Surrogate-model predictions

According to estimated DFT-HSE06, the V_S–Li_Zn center in sphalerite (ZnS) has a pair binding energy (Li_Zn^-1 + V_S^0 ⇌ (Li_Zn-V_S)^-1, energy released on pairing) of 0.47 eV.
According to surrogate DFT-HSE06, the Sb_Si–N_C center in β-SiC has a pair binding energy (Fermi energy at the valence band edge, energy released on pairing) of -0.76 eV.
According to ML-predicted DFT-HSE06, the Li_Zn–Ge_Zn center in zincite (ZnO) has a pair binding energy (Fermi energy at the conduction band edge, energy released on pairing) of 0.88 eV.
At the surrogate DFT-HSE06 level, the Na_W–La_W center in 2H-WSe2 in P6_3/mmc shows a pair binding energy (La_W^0 + Na_W^-1 ⇌ (La_W-Na_W)^-1, energy released on pairing) of 1.69 eV.
According to ML-DFT-HSE06, the Ta_Hf–B_Hf center in HfO2 in Pca2_1 has a pair binding energy (B_Hf^-1 + Ta_Hf^+1 ⇌ (B_Hf-Ta_Hf)^0, energy released on pairing) of 0.56 eV.
At the estimated DFT-HSE06 level, the Te_C–Si_C center in C in Fd-3m shows a pair binding energy (Fermi energy at the conduction band edge, energy released on pairing) of -0.88 eV.
According to ML-estimated DFT-HSE06, the Sr_In–Nb_In center in bixbyite In2O3 in Ia-3 has a pair binding energy (Nb_In^+2 + Sr_In^-1 ⇌ (Nb_In-Sr_In)^+1, energy released on pairing) of 1 eV.
According to ML-DFT-HSE06, the V_Al–Ni_Al center in α-Al2O3 has a pair binding energy (neutral pair from neutral constituents, energy released on pairing) of 1.2 eV.
According to ML-predicted DFT-HSE06, the V_Te–F_Te center in zinc-blende CdTe has a pair binding energy (F_Te^-1 + V_Te^0 ⇌ (F_Te-V_Te)^-1, energy released on pairing) of 0.48 eV.
According to ML-DFT-HSE06, the P_Ga–Mo_Ga center in beta-Ga2O3 in C2/m has a pair binding energy (Fermi energy at the conduction band edge, energy released on pairing) of 0.24 eV.
At the estimated DFT-HSE06 level, the Mn_i–Ni_Cu center in cuprite Cu2O shows a pair binding energy (Ni_Cu^0 + Mn_i^0 ⇌ (Ni_Cu-Mn_i)^0, energy released on pairing) of 0.96 eV.
According to estimated DFT-HSE06, the F_i–Cl_i center in Ge-I has a pair binding energy (neutral pair from neutral constituents, energy released on pairing) of 1.44 eV.
At the ML-predicted DFT-HSE06 level, the S_N–Lu_Al center in w-AlN shows a pair binding energy (Fermi energy at mid-gap, energy released on pairing) of -0.08 eV.
At the ML-DFT-HSE06 level, the Fe_i–Si_Al center in zinc-blende AlAs shows a pair binding energy (Fermi energy at the valence band edge, energy released on pairing) of -0.52 eV.
According to ML-estimated DFT-HSE06, the Cu_i–Nb_Ce center in ceria (CeO2) has a pair binding energy (Nb_Ce^-1 + Cu_i^+1 ⇌ (Nb_Ce-Cu_i)^0, energy released on pairing) of 1.03 eV.
According to estimated DFT-HSE06, the N_i–Zr_Si center in α-quartz SiO2 has a pair binding energy (Zr_Si^0 + N_i^+2 ⇌ (Zr_Si-N_i)^+2, energy released on pairing) of 0.59 eV.
According to ML-DFT-HSE06, Cd on Zr's site next to F on O's site in HfZrO4 in Pc (an ordered alloy) has a pair binding energy (Fermi level at the host's own trapped hole's level, energy released on pairing) of 0.26 eV.
At the ML-estimated DFT-HSE06 level, O on N's site next to interstitial O in wurtzite GaN in P63mc shows a pair binding energy (Fermi energy at the valence band edge, energy released on pairing) of 0.01 eV.
At the ML-predicted DFT-HSE06 level, the C_i–Sn_Ge center in zinc-blende SiGe (ordered arrangement of the alloy atoms) shows a pair binding energy (neutral pair from neutral constituents, energy released on pairing) of 0.26 eV.
According to ML-predicted DFT-HSE06, the P_Te–As_Zn center in ZnTe in F-43m has a pair binding energy (As_Zn^-1 + P_Te^-1 ⇌ (As_Zn-P_Te)^-2, energy released on pairing) of -0.14 eV.
At the surrogate DFT-HSE06 level, the N_i–Br_S center in tungstenite (WS2) in P6_3/mmc shows a pair binding energy (neutral pair from neutral constituents, energy released on pairing) of 1.28 eV.
According to estimated DFT-HSE06, the V_O–Cd_Si center in zircon-type HfSiO4 has a pair binding energy (Fermi energy at the conduction band edge, energy released on pairing) of -1.05 eV.
According to ML-predicted DFT-HSE06, the C_i–Al_Ge center in α-quartz GeO2 in P3_121 has a pair binding energy (Fermi energy at mid-gap, energy released on pairing) of 2.5 eV.
At the ML-predicted DFT-HSE06 level, the Si_i–Be_i center in diamond cubic Si shows a pair binding energy (neutral pair from neutral constituents, energy released on pairing) of 2.11 eV.